# Learned estimates of DFT results (not first-principles results)

Rb3Ta4O12 (R-3m); ML-r²SCAN; volume 14 Å³/atom